Al2Hf31Ti11O88 (space group P1)
functional: ML-HSE06
estimated VBM–CBM gap: 3.29 eV

Zn2AlO2N (space group Cmc2_1, no. 36), holmium replacing zinc
functional: ML-HSE06
remark: further charges may be stable; 4f levels left out
(+/0) charge transition level above the VBM: 3.29 eV

GaAs0.75Sb0.25/In0.5625Al0.4375As heterostructure, (001) orientation, at the in-plane lattice constant of InP
functional: ML-HSE06 + SOC
remark: this method failed a lab check
valence band offset ΔEv (positive if lower in In0.5625Al0.4375As): 0.54 eV

CrSb3O9 (space group C2/c, no. 15)
functional: ML-r2SCAN
shear modulus μ: 90 GPa

a-HfO2 covered by Ga3Hf
functional: ML-r2SCAN
remark: a learned potential made the glass
unrelaxed work of adhesion: 1.20 J m-2

BaAu4Ge3 (space group P4/mmm, no. 123)
functional: ML-r2SCAN
B0: 76 GPa

LaYScAlO6 (space group Pc, no. 7)
functional: ML-r2SCAN
B0: 187 GPa

Ag5Pt9Au10 (space group P6/mmm, no. 191)
functional: ML-r2SCAN
shear modulus μ: 40.9 GPa